# Properties predicted by machine learning for known or invented materials (not simulated directly)

formula; symmetry; system; functional; remark; ΔM_tot per vacancy [Bohr magnetons]
Nb2RhB2; P4/mnc; neutral V_Nb; ML-r2SCAN; -; 0.002
ordered ZnHf0.5Ti0.5O3; R3; neutral V_O; ML-r2SCAN; -; -0.001
Hf4TiTc2N6; P21; neutral N vacancy; ML-r2SCAN; -; 0.006
Mg2CdS3; Cc; neutral V_S; ML-HSE06; -; 0.001
Ga6As4Se7; R3c; neutral Se vacancy; ML-r2SCAN; -; -0.002
SbInS; Pnma; neutral V_S; ML-r2SCANh; -; -0.002
MgTe; F-43m; neutral Mg vacancy; ML-r2SCAN+rVV10; -; 1.220
LaPt2Mn; Pna21; neutral V_Mn; ML-r2SCAN; -; 4.023
CaPdGa3; Cmcm; neutral V_Ca; ML-r2SCAN; -; -0.001
SeO; F-43m; neutral O vacancy; ML-r2SCAN; -; -0.010
Dy2CuS4; P21; neutral V_Cu; ML-r2SCAN+rVV10; 4f moments left out; 0.003
HfTi4La; C2/c; neutral V_La; ML-r2SCAN; -; 0.017
Ti3LaMg4; R-3m; neutral V_Mg; ML-r2SCAN; -; 0.011
Co6Zn2Si; P-62m; neutral V_Zn; ML-r2SCAN; -; 1.088
Co2BaO4; Imma; neutral V_O; ML-r2SCAN+U; -; -0.001
CaZn3Al; I4mm; neutral V_Al; ML-r2SCAN; -; -0.004